Surrogate-model predictions

{"formula": "polar orthorhombic HfO2", "case": "P_i migration, 3+ charge state", "xc": "estimated r2SCAN", "migration barrier [eV]": 1.56}
{"formula": "3C-CSi", "case": "sulfur–vacancy pair moving on the silicon sublattice, 2+ charge state", "xc": "ML-r2SCAN", "migration barrier [eV]": 6.05}
{"formula": "ZrO2", "sg": "P21/c", "case": "Be migration by the vacancy mechanism, monoclinic, on Zr's site, paired with a vacancy of Zr, charge -6", "xc": "ML-r2SCAN", "migration barrier [eV]": 1.86}
{"formula": "orthorhombic NiSi", "case": "arsenic–vacancy pair moving on the nickel sublattice", "xc": "surrogate r2SCAN", "migration barrier [eV]": 2.25}